Estimates for ideal, clean interfaces

the WC-type zirconium monotelluride (10-11)/indium monoselenide (0001) [P-6m2] interface was studied in surrogate r2SCAN+rVV10 (remark: this method failed a lab check: work of separation), where its work of separation equals 1.2 J/m².
Within surrogate r2SCAN+rVV10, the monoclinic indium tantalate (110)/orthorhombic yttrium orthoaluminate (100) interface is found to have a work of separation of 1.6 J/m².
Within surrogate r2SCAN+rVV10, the tetragonal titanium diantimonide (112)/tetragonal Mn2Au (110) interface is found to have a work of separation of 2.1 J/m².
Within surrogate r2SCAN+rVV10, the tetragonal lanthanum copper oxysulfide (102)/cubic barium oxide (100) interface is found to have a work of separation of 1 J/m².
Within surrogate r2SCAN+rVV10, the orthorhombic AlGaN2 (010) [wurtzite (10-10)]/monoclinic bismuth vanadate (110) interface is found to have a work of separation of 1 J/m².
the orthorhombic dicalcium silicide (011)/polar orthorhombic zirconia (110) interface was studied in surrogate r2SCAN+rVV10, where its work of separation equals 1.9 J/m².
the orthorhombic Cu2SnTe3 (010)/orthorhombic SrGa2Te4 (010) interface was studied in surrogate r2SCAN+rVV10 (remark: this method failed a lab check: work of separation), where its work of separation equals 0.4 J/m².
Within surrogate r2SCAN+rVV10, the L12 ThRh3 (110)/mullite-type Bi2Al4O9 (100) interface (remark: this method failed a lab check: work of separation) is found to have a work of separation of 2.7 J/m².
the trigonal silica (10-10)/corundum-type chromia (01-12) interface was studied in surrogate r2SCAN+rVV10, where its work of separation equals 3.6 J/m².
Within surrogate r2SCAN+rVV10, the tetragonal titanium aluminide (001)/L12 trinickel silicide (100) interface is found to have a work of separation of 5.6 J/m².
Within surrogate r2SCAN+rVV10, the cubic Mo3Ga (111)/fluorite-type PtIn2 (111) interface is found to have a work of separation of 2.8 J/m².
the orthorhombic platinum digermanide (110)/trigonal magnesium iodide (0001) interface was studied in surrogate r2SCAN+rVV10 (remark: this method failed a lab check: work of separation), where its work of separation equals 0.2 J/m².